Interstitial Ag in LuAgSe2 in P212121 was studied in ML-r²SCAN with HSE06 band edges (remark: further charges may be stable), where its transition level above valence band (+1/0) equals 2.0 eV. A H interstitial in cubic N2 O6 Sr1 in Pa-3 was studied in ML-r²SCAN with HSE06 band edges (remark: further charges may be stable), where its transition level above valence band (+1/0) equals 3.1 eV. Within ML-r²SCAN with HSE06 band edges, interstitial Te in Be4Te3S in P-4m2 (remark: further charges may be stable) is found to have a transition level above valence band (+1/0) of 0.4 eV. A Nb self-interstitial in monoclinic Ag1 Nb3 O8 in Cm was studied in ML-DD-RSH-CAM (remark: further charges may be stable), where its transition level above valence band (+1/0) equals 3.5 eV. Within ML-r²SCAN+rVV10 with HSE06 band edges, a substitutional Al impurity at the Zn site in tetragonal Be1 Mg2 Se4 Zn1 in I-42m (remark: further charges may be stable) is found to have a transition level above valence band (+1/0) of 3.3 eV. Cl on O's site in BaGa(BO3)F2 in P63/m was studied in ML-HSE06 (remark: further charges may be stable), where its transition level above valence band (+1/0) equals 5.7 eV. A substitutional N impurity at the O site in triclinic C<sub>6</sub>H<sub>5</sub>K<sub>2</sub>NaO<sub>7</sub> in P-1 was studied in ML-DD-RSH-CAM (remark: further charges may be stable), where its transition level above valence band (+1/0) equals 4.0 eV. Within ML-HSE06, a substitutional Sb impurity at the Sn site in monoclinic Ag2 Hg1 S1 Sn1 Te3 in Cm (remark: further charges may be stable) is found to have a transition level above valence band (+1/0) of 0.4 eV. Within ML-r²SCAN with HSE06 band edges, a substitutional Cl impurity at the O site in triclinic Hf3 O8 Zr1 in P-1 (remark: further charges may be stable) is found to have a transition level above valence band (+1/0) of 4.8 eV. A substitutional Zr impurity at the La site in monoclinic La4 N2 Se3 in C2/c was studied in ML-HSE06 (remark: further charges may be stable), where its transition level above valence band (+1/0) equals 2.3 eV. Within ML-DD-RSH-CAM, a substitutional Li impurity at the Sr site in monoclinic In2 O5 Sr2 in C2/m (remark: further charges may be stable) is found to have a transition level above valence band (+1/0) of 0.9 eV. A substitutional Al impurity at the Zn site in triclinic Ag2 Cd1 Ga2 S8 Zn3 in P1 was studied in ML-r²SCAN with HSE06 band edges (remark: further charges may be stable), where its transition level above valence band (+1/0) equals 2.7 eV.